Predictions of a model fitted to DFT:

| Crystal | Symmetry | Functional | Predicted band gap [eV] |
|---|---|---|---|
| RuW$_2$Te$_4$ | #1 | ML-HSE06 | 0.43 |